Estimated by a model fitted to DFT

compound	functional	remark	result
Im-3m Ir3Ge7(110) on F-43m InAs(110)	ML-r²SCAN+rVV10	this method failed a lab check: work of separation	work of separation per unit area 1.5 J/m²
CaZn2P2(0001) covered by TiSi2(001) (Fddd)	ML-r²SCAN+rVV10	this method failed a lab check: work of separation	work of separation per unit area 1.4 J/m²
Fd-3m HfW2(100) on R-3 ZnTiO3(10-14)	ML-r²SCAN+rVV10	this method failed a lab check: work of separation	work of separation per unit area 2.8 J/m²
GeSb2Te4(0001) covered by Sr3V2O8(0001)	ML-r²SCAN+rVV10	-	work of separation per unit area 0.3 J/m²
monoclinic Al2O3(100) covered by ScGe2(021)	ML-r²SCAN+rVV10	this method failed a lab check: work of separation	work of separation per unit area 0.3 J/m²
Al(111) covered by In(110)	ML-r²SCAN+rVV10	-	work of separation per unit area 1.2 J/m²
Li2CeP2(0001) covered by ZrSi(010)	ML-r²SCAN+rVV10	this method failed a lab check: work of separation	work of separation per unit area 0.7 J/m²
Ti-terminated Ti5Si3(10−11) covered by Be(0001)	ML-r²SCAN+rVV10	this method has passed no lab check, and failed one on pairs that react	interface separation energy 3 J/m²
CaF2(111) covered by PrH2(111)	ML-r²SCAN+rVV10	this method failed a lab check: work of separation	work of separation per unit area 1 J/m²
SnO2(110) covered by TaRu(110)	ML-r²SCAN+rVV10	this method failed a lab check: work of separation	work of separation per unit area 3.1 J/m²
orthorhombic BiVO4(010) covered by BaAg5(11-21)	ML-r²SCAN+rVV10	this method failed a lab check: work of separation	work of separation per unit area 0.9 J/m²
β-gallia-structured Al2O3(100) covered by Pt(111)	ML-r²SCAN+rVV10	this method failed a lab check: a work of adhesion's change between two substrates	interface separation energy 0.7 J/m²
P63/mmc NiAs(10-10) on Fm-3m MgO(100)	ML-r²SCAN+rVV10	this method failed a lab check: work of separation	work of separation per unit area 0.5 J/m²
TaC(100) covered by MoB2(10-14)	ML-r²SCAN+rVV10	-	work of separation per unit area 2.5 J/m²
Ba2OTe(001) covered by Ta2Te3(20-1)	ML-r²SCAN+rVV10	this method failed a lab check: work of separation	work of separation per unit area 0.4 J/m²
ZnSiO3(100) covered by Ta2N(0001)	ML-r²SCAN+rVV10	this method failed a lab check: work of separation	work of separation per unit area 2.7 J/m²
ZnSiO3(100) covered by TcP3(100)	ML-r²SCAN+rVV10	-	work of separation per unit area 0.9 J/m²
SrO-terminated SrTiO3(001) covered by CoAl(110)	ML-r²SCAN+rVV10	this method failed a lab check: a work of adhesion's change between two substrates	interface separation energy 0.8 J/m²
Cu(110) covered by ScB12(100)	ML-r²SCAN+rVV10	-	work of separation per unit area 3.3 J/m²
Ta3B2(100) covered by NiSb2(101)	ML-r²SCAN+rVV10	-	work of separation per unit area 3.2 J/m²
Bi4Te3(10-11) covered by hexagonal Co(0001)	ML-r²SCAN+rVV10	this method failed a lab check: work of separation	work of separation per unit area 1.8 J/m²
Ba3Nb2O8(01-12) covered by GdScO3(001)	ML-r²SCAN+rVV10	-	work of separation per unit area 1.6 J/m²
YPd3(110) covered by LaMg(100)	ML-r²SCAN+rVV10	-	work of separation per unit area 3.5 J/m²
TaS3(10-2) covered by Pb(100)	ML-r²SCAN+rVV10	-	work of separation per unit area 0.4 J/m²
monoclinic ZrO2(11-1) covered by AuSn4(110)	ML-r²SCAN+rVV10	this method failed a lab check: work of separation	work of separation per unit area 0.6 J/m²
ZnCO3(10-14) covered by Tl(10-10)	ML-r²SCAN+rVV10	this method failed a lab check: work of separation	work of separation per unit area 0.5 J/m²
Y2Si2O7(110) covered by Pd(111)	ML-r²SCAN+rVV10	this method failed a lab check: a work of adhesion's change between two substrates	interface separation energy 1.1 J/m²
HfGeO4(001) covered by Ti5Se4(110)	ML-r²SCAN+rVV10	this method failed a lab check: work of separation	work of separation per unit area 1 J/m²
HfMo2(100) covered by tetragonal YSi2(101)	ML-r²SCAN+rVV10	-	work of separation per unit area 4 J/m²
AgAlS2(110) covered by La2O2S(01-11)	ML-r²SCAN+rVV10	-	work of separation per unit area 0.7 J/m²
NbAu2(10-10) covered by PtIn2(111)	ML-r²SCAN+rVV10	-	work of separation per unit area 2.8 J/m²
CuAu(101) on SiO2(001) (α-cristobalite structure)	ML-r²SCAN+rVV10	this method failed a lab check: a work of adhesion's change between two substrates	interface separation energy 1.4 J/m²